Machine-learning estimates.

| compound | symmetry | method | predicted E_gap [eV] |
|---|---|---|---|
| triclinic PaAs3S5F4 | P-1 | ML-HSE06 hybrid DFT | 2.57 |